Surrogate-model predictions

## crystalline InGaZnO4, with Ga and Zn ordered in rows, nearest-neighbor pair of niobium replacing a zinc atom and cadmium at a gallium site
ML-estimated HSE06 results
remark: shallow levels aren't counted
+1/0 thermodynamic level below the CBM: 0.04 eV

## α-Al2O3 in R-3c, Ca on Al's site next to F on O's site
surrogate HSE06 results
remark: shallow levels aren't counted
transition level below conduction band (+1/0): 7.45 eV

## polar orthorhombic HfO2, first-neighbour pair formed by Te at a site normally held by O and substitutional Te on the O site
ML-estimated HSE06 results
remark: shallow levels aren't counted
depth of the +2/0 level below the CBM: 3.76 eV

## α-quartz silica in #154, interstitial vanadium complexed with a substitutional C impurity at the Si site
estimated HSE06 results
remark: shallow levels aren't counted
E_CBM - E(-1/0): 1.6 eV

## zinc-blende InP, W_In-Zr_In pair
ML-estimated HSE06 results
remark: shallow levels aren't counted
energy of the +1/0 transition below the conduction band bottom: 0 eV

## BN in F-43m, complex of interstitial Ni and substitutional Br on the N site at nearest-neighbour separation
ML-HSE06 results
remark: shallow levels aren't counted
energy of the +1/0 transition below the conduction band bottom: 1.76 eV

## wurtzite AlN in P63mc, Ta_Al substitutional defect and substitutional Ga on the Al site side by side
estimated HSE06 results
remark: shallow levels aren't counted
distance of the -1/-2 level below the conduction band: 0.14 eV

## hexagonal La2O3, first-neighbour pair formed by a single Zn atom replacing La and Zr occupying one La site
ML-estimated HSE06 results
remark: shallow levels aren't counted
ε(-2/-3) measured down from the conduction band edge: 0.34 eV

## 2H-MoS2, Ti on the Mo site beside Sc at a Mo site
ML-predicted HSE06 results
remark: shallow levels aren't counted
depth of the -2/-3 level below the CBM: 0.32 eV

## C-type Y2O3, F on O's site next to Mg on Y's site
surrogate HSE06 results
remark: shallow levels aren't counted
transition level below conduction band (0/-2): 0.21 eV

## 4H-SiC, Ga on Si's site next to interstitial N
surrogate HSE06 results
remark: shallow levels aren't counted
E_C − ε(+1/0): 2.61 eV

## bixbyite In2O3, Sb at a site normally held by In with the O vacancy as its nearest neighbour
surrogate HSE06 results
remark: shallow levels aren't counted
distance of the +2/+1 level below the conduction band: 0.21 eV

## beta-Si3N4, complex formed by the vanadium interstitial and an O atom occupying a N lattice site
surrogate HSE results
remark: shallow levels aren't counted
charge-state transition level (-2/-3) under the CBM: 0.18 eV

## quartz-type GeO2, Be_Ge substitution paired with a Mn_i interstitial
surrogate HSE06 results
remark: shallow levels aren't counted
distance of the +2/+1 level below the conduction band: 4.91 eV

## diamond-cubic Ge in Fd-3m, substitutional Sn on the Ge site paired with a single Br atom replacing Ge at nearest-neighbour distance
ML-estimated HSE06 results
remark: shallow levels aren't counted
+3/+2 thermodynamic level below the CBM: 0.63 eV